However they are worded, all statements below give machine-learned estimates of the named method's results, not calculations or measurements. Some random noise has been added.

For interstitial Cr and a single Zr interstitial on neighbouring sites in AlN (remark: all defects neutral), the ML-HSE06 defect-pair binding energy is about 1.5 eV.
Next is a single vanadium interstitial with a single Ag interstitial as its nearest neighbour in CaF2 (Fm-3m), where ML-HSE06 puts the pair stabilization energy (energy saved by combining two neutral defects into a neutral complex) at -0.38 eV.
Checked the ML-HSE06 defect-defect binding energy for the first-neighbour pair formed by substitutional Bi on the O site and Zn occupying one Ti site in TiO2 (I41/amd) (remark: all defects neutral) and got 3.9 eV.
The short answer is that the ML-HSE06 pair binding energy (energy of the isolated neutral defects minus that of the neutral pair) for the 1NN complex of interstitial N with an extra Na atom between lattice sites in Hf0.5Zr0.5O2 in hafnia's polar orthorhombic form, with Hf and Zr in alternate (001) planes is 3.42 eV.
The ML-HSE06 prediction for the defect-pair binding energy of a pair of adjacent defects in ZnS (F-43m) comprising H substituting for S and a single vanadium interstitial (remark: all defects neutral) is about 2.4 eV.
The ML-HSE06 value of the association energy (energy released on pairing, with all species neutral) for HfO2 (P21/c) containing substitutional Cu on the Hf site and the As_O substitutional defect as nearest neighbours is about 4.2 eV.
In the case of polar orthorhombic HfO2 containing the O interstitial and one Cu atom in an interstitial position as nearest neighbours (remark: all defects neutral), the pair binding energy from ML-HSE06 is about 3.8 eV.
With the ML-HSE06 functional, the binding energy (separated minus paired, all defects neutral) for the nearest-neighbour configuration of Mo at an interstitial site and an interstitial Cu atom in CdTe (F-43m) works out to 0.4 eV.
Within ML-HSE06, the pair binding energy for the Co-on-B substitution as a nearest neighbour of an interstitial Zr atom in zinc-blende BAs (remark: all defects neutral) comes to 1.9 eV.
